Machine-learning estimates, not calculations

1. β-Ga<sub>2</sub>O<sub>3</sub> (C2/m, No. 12), lithium substituting for gallium neighboring an interstitial sodium atom: ML-hybrid DFT (HSE06) binding energy (positive if they attract) (Li_Ga(+1) + Na_i(+1) → Li_Ga–Na_i(+2)) 0.28 eV
2. 4H-SiC (P63mc), Bi on C's site next to P on C's site: surrogate hybrid DFT (HSE06) binding energy (positive if they attract) (Bi_C(+1) + P_C(+1) → Bi_C–P_C(+2)) -0.51 eV
3. diamond cubic Si (Fd-3m), Y on Si's site next to interstitial H: ML-predicted hybrid DFT (HSE06) binding energy (positive if they attract) (between neutral defects) 1.87 eV
4. alpha-Al2O3 (R-3c), Ag on Al's site next to C on Al's site: ML-predicted hybrid DFT (HSE06) binding energy (positive if they attract) (Ag_Al(-2) + C_Al(-3) + 2 e⁻ → Ag_Al–C_Al(-7)) 0.27 eV
5. monoclinic HfO<sub>2</sub>, interstitial cobalt atom neighboring an interstitial hydrogen atom: ML-predicted hybrid DFT (HSE06) binding energy (positive if they attract) (Co_i(-1) + H_i(-1) → Co_i–H_i(-2)) 0.17 eV
6. cubic In<sub>2</sub>O<sub>3</sub>, calcium substituting for indium neighboring an interstitial copper atom: surrogate hybrid DFT (HSE06) binding energy (positive if they attract) (Fermi level at the conduction band's bottom) 0.77 eV
7. alpha-quartz SiO2 (P3221), Br on O's site next to Te on O's site: ML-predicted hybrid DFT (HSE06) binding energy (positive if they attract) (between neutral defects) 0.84 eV
8. A-type La<sub>2</sub>O<sub>3</sub>, niobium substituting for lanthanum neighboring silicon substituting for lanthanum: estimated hybrid DFT (HSE06) binding energy (positive if they attract) (Nb_La(0) + Si_La(-1) → Nb_La–Si_La(-1)) 0.51 eV
9. zincblende Si<sub>0.5</sub>Ge<sub>0.5</sub>, boron substituting for silicon neighboring an interstitial manganese atom, atomically ordered alloy: ML-hybrid DFT (HSE06) binding energy (positive if they attract) (Fermi level at the valence band's top) 0.93 eV
10. zincblende GaAs, interstitial iron atom neighboring an interstitial potassium atom: ML-hybrid DFT (HSE06) binding energy (positive if they attract) (Fe_i(+1) + K_i(+1) → Fe_i–K_i(+2)) -0.18 eV
11. wurtzite ZnO (P63mc), Ga on Zn's site next to Nb on Zn's site: ML-predicted hybrid DFT (HSE06) binding energy (positive if they attract) (Ga_Zn(+1) + Nb_Zn(+2) → Ga_Zn–Nb_Zn(+3)) -0.86 eV
12. monoclinic ZrO<sub>2</sub>, gallium substituting for zirconium neighboring a native oxygen interstitial: ML-hybrid DFT (HSE06) binding energy (positive if they attract) (Ga_Zr(-1) + O_i(+1) → Ga_Zr–O_i(0)) 0.96 eV
13. wurtzite GaN (P6<sub>3</sub>mc, No. 186), silicon substituting for gallium neighboring a gallium-site vacancy: ML-predicted hybrid DFT (HSE06) binding energy (positive if they attract) (Si_Ga(+1) + v_Ga(-2) → Si_Ga–v_Ga(-1)) 1.23 eV